Estimates, from a fitted model

ML-estimated band-gap energy [eV]
Cs₂CdGeS₄: 3.29
LiHgPO3.88S0.12: 4.02
Zn₀.₉₉Co₀.₀₁S (P6₃mc, No. 186): 3.69
Li₇Tl₆Au₁₂S₁₃: 1.81
DyPSe₀.₀₈S₃.₉₂: 2.90
Cs₉In₃Ga₇As₁₃: 1.14
Sr₂Ca₂Sb₂O: 1.36
SnS₀.₉₈Br₀.₀₂: 1.16
Bi₆Te₁.₉₂W₀.₀₈O₁₅: 2.78
Ba₂CsNb₃Te₁₀: 0.44
Nd₃WI₃O₆: 2.69
ClS₆SiTb₃: 2.83
Cr₁.₈₄CdFe₀.₁₆Se₄: 1.18
Ba₈Cr₃Re₂PbO₂₆: 1.92
Na0.92Rb0.08Cl: 8.30
Cd₀.₃₆Hg₀.₆₄Te: 0.28
In₃O₂: 1.16
HoBiO3: 2.92
Zn0.34Cd0.66O (P63mc): 2.32
Sc4AlAsS9: 1.94
CsCd₄Ga₅Se₁₂: 2.28
BaNa₂SiSe₄: 3.30
CdLaBrO2 (P21/m): 3.80
CuIr₁.₁₆Pt₀.₈₄Se₄: 0.47
CaTi0.96Zr0.04O3: 3.34
Gd0.5Tb0.5VO4: 3.53
K4CeBi3Se5S3: 1.01
Tl4Sn0.9Ge0.1Te3: 0.24
Rb₃Au₂I₉: 1.21
KSiTe₃: 1.41
Rb₂Cr₀.₆As₀.₄F₆: 3.65
SrGeN₂: 3.36